According to ML-DFT-r2SCAN, crystalline Ru3Al on amorphous ZrO2 (remark: a learned potential made the glass; this method failed a lab check) has an eWF of 4.34 eV.